Formula & Symmetry & Theory & Remark & Result \\
\hline
CdBa$_2$F$_6$ & R3m, rhombohedral & ML-r2SCAN and HSE06 & - & ε$_s$ 12 \\
Li4Gd3As5O14 & I-43m & ML-r2SCAN & - & ε$_∞$ (r2SCAN) 3.7 \\
VLaSb$_3$ & Pbcm, orthorhombic & ML-r2SCAN & - & modulus of elasticity in shear 39 GPa \\
MgSiO$_3$ & C2/c, monoclinic & ML-r2SCAN & - & lattice contribution to the thermal conductivity at 300 K (directional average, single isotope per element, r2SCAN + BTE) 11 W/(m K) \\
TaNi$_2$Ga/InP (110) interface & - & ML-r2SCAN with HSE06 band edges & this method failed a lab check & electron barrier height 0.3 eV \\
InIr$_5$Mg$_2$B$_2$ & P-3m1, trigonal & ML-r2SCAN & - & plasma frequency ω$_p$ 4.8 eV \\
In$_{0.5}$Al$_{0.5}$P/GaP, strained to GaAs (001) & - & ML-HSE06+SOC & this method failed a lab check & VBO (In$_{0.5}$Al$_{0.5}$P relative to GaP) -0.5 eV \\
Zn$_3$Ag$_2$Sr$_2$ & C2/m, monoclinic & ML-r2SCAN & - & formation energy per atom -0.2 eV/atom \\